Surrogate-model predictions

ML-predicted r2SCAN+rVV10 predicts that an orthorhombic strontium zirconate (010)/delafossite cuprous chromite (1-102) junction has a work of interfacial separation of 1.8 J/m².